compound, functional, density [g/cm³]
glassy aluminum silicon oxynitride (Al0.54Si0.46O1.459N0.18), an ML model of a learned potential, 2.65
amorphous Sb40Si12S48, an ML model of a learned potential, 3.76
amorphous S43La29Mg21Y7 oxide, an ML model of a learned potential, 4.22
glassy S0.58Ge0.22Si0.2, an ML model of a learned potential, 2.35
amorphous Sb oxynitride with 11% N, an ML model of a learned potential, 4.92
amorphous Ge23S6Se71, an ML model of a learned potential, 3.79
glassy Si0.42Ga0.31La0.27O1.71, an ML model of a learned potential, 4.02
glassy Se0.37Ge0.27Te0.25Sb0.11, an ML model of a learned potential, 4.90
glassy La0.55Si0.45O1.72, an ML model of a learned potential, 4.79
glassy Te0.51Ge0.25S0.24, an ML model of a learned potential, 4.55
amorphous Sr71Sb22Y7 oxide, an ML model of a learned potential, 4.42
amorphous Y52Ta32Sb16 oxynitride with 23% N, an ML model of a learned potential, 6.07
glassy Y0.58Si0.23Ti0.19O1.71, an ML model of a learned potential, 4.44
glassy Se0.68Ga0.17Ge0.11Si0.04, an ML model of a learned potential, 4.14
glassy Te0.68Sb0.25Ga0.07, an ML model of a learned potential, 5.91
glassy Se0.62Sb0.2Ga0.18, an ML model of a learned potential, 4.98